Machine-learning estimates, not calculations

4H-SiC, nearest-neighbor pair of a N atom at an interstitial site and Mg substituting for Si
functional: estimated HSE06
remark: shallow levels aren't counted
-1/-2 thermodynamic level (from VBM): 2.43 eV

HfO2 [Pca21], one Ti atom in place of a host Hf atom as a nearest neighbour of a single Cu interstitial
functional: estimated HSE06
remark: shallow levels aren't counted
transition level above valence band (+1/0): 3.43 eV